ML-DFT-r2SCAN predicts that LiSn (I41/amd) has an electron-phonon resistivity at 300 K of 22.9 micro-ohm cm.
ML-DFT-r2SCAN gives B33 zirconium cobalt an electron-phonon resistivity at 300 K of 27.2 micro-ohm cm.
ML-DFT-PBEsol predicts that Eu5Fe2B6 (R-3m) has an electron-phonon resistivity at 300 K of 63 micro-ohm cm.
ML-DFT-r2SCAN gives Ni9In6Sc2Sn (P6/mmm) an electron-phonon resistivity at 300 K of 14.9 micro-ohm cm.
ML-DFT-r2SCAN gives LaAl4 (I4/mmm) an electron-phonon resistivity at 300 K of 24.2 micro-ohm cm.
ML-DFT-PBEsol predicts that S2WB6 (P6/mmm) has an electron-phonon resistivity at 300 K of 15.5 micro-ohm cm.
ML-PBEsol with spin–orbit coupling predicts that Pd3Zr (Immm) has an electron-phonon resistivity at 300 K of 13.2 micro-ohm cm.
ML-DFT-r2SCAN gives Ta12Fe7Au7 (Cmc21) an electron-phonon resistivity at 300 K of 115 micro-ohm cm.
ML-DFT-r2SCAN gives ScZr4N4 (I4/m) an electron-phonon resistivity at 300 K of 31.6 micro-ohm cm.
ML-DFT-r2SCAN gives Pr3Sm2Ga15Pt5 (Cmcm) an electron-phonon resistivity at 300 K of 39.6 micro-ohm cm.
ML-DFT-r2SCAN gives Sc3Zn11 (Immm) an electron-phonon resistivity at 300 K of 29.9 micro-ohm cm.
ML-DFT-PBEsol predicts that Mn2RhB2 (P4/mbm) has an electron-phonon resistivity at 300 K of 47 micro-ohm cm.
ML-DFT-r2SCAN predicts that WY2 (P63/mmc) has an electron-phonon resistivity at 300 K of 92 micro-ohm cm.
ML-DFT-r2SCAN gives TaReB (Pmma) an electron-phonon resistivity at 300 K of 28.5 micro-ohm cm.
ML-DFT-r2SCAN predicts that Ca2AlZn4Ir3 (Amm2) has an electron-phonon resistivity at 300 K of 32.4 micro-ohm cm.
ML-DFT-PBEsol predicts that CaCo2B2 (I4/mmm) has an electron-phonon resistivity at 300 K of 17.3 micro-ohm cm.
ML-DFT-r2SCAN predicts that La4In18BPd14 (P6222) has an electron-phonon resistivity at 300 K of 49 micro-ohm cm.
ML-DFT-r2SCAN predicts that Sc4P3S (Cmmm) has an electron-phonon resistivity at 300 K of 14.3 micro-ohm cm.
ML-DFT-r2SCAN predicts that Pd8Pt2Cu (C2/m) has an electron-phonon resistivity at 300 K of 18.9 micro-ohm cm.
ML-DFT-PBEsol predicts that Y7MgTa4V4Si8 (I4/mmm) has an electron-phonon resistivity at 300 K of 79 micro-ohm cm.
ML-DFT-r2SCAN gives Hf4BN3 (Pm-3m) an electron-phonon resistivity at 300 K of 19.8 micro-ohm cm.
ML-DFT-r2SCAN predicts that Cu2Sn (P4/nmm) has an electron-phonon resistivity at 300 K of 6.8 micro-ohm cm.
ML-DFT-r2SCAN predicts that Y2Pd3As3 (Immm) has an electron-phonon resistivity at 300 K of 74 micro-ohm cm.
ML-DFT-r2SCAN gives Au2SbTe (R3m) an electron-phonon resistivity at 300 K of 27.7 micro-ohm cm.
ML-DFT-r2SCAN predicts that Sr2ScPd7Ge3 (P4/mmm) has an electron-phonon resistivity at 300 K of 31.9 micro-ohm cm.
ML-PBEsol with spin–orbit coupling predicts that HfNb2C3 (Immm) has an electron-phonon resistivity at 300 K of 19.2 micro-ohm cm.
ML-DFT-r2SCAN predicts that Cu3Cr8GeS16 (R3m) has an electron-phonon resistivity at 300 K of 108 micro-ohm cm.
ML-PBEsol with spin–orbit coupling predicts that Y6Ti3Te2C6N (I-42m) has an electron-phonon resistivity at 300 K of 59 micro-ohm cm.
ML-DFT-r2SCAN gives Ga4RhN5 (P-4m2) an electron-phonon resistivity at 300 K of 36.4 micro-ohm cm.
ML-DFT-PBEsol gives Al2In5 (P4/mbm) an electron-phonon resistivity at 300 K of 12.5 micro-ohm cm.
ML-DFT-r2SCAN predicts that Rh3K2S2 (R-3m) has an electron-phonon resistivity at 300 K of 64 micro-ohm cm.
ML-DFT-r2SCAN predicts that Sr2BiIn8 (P4/mmm) has an electron-phonon resistivity at 300 K of 34.6 micro-ohm cm.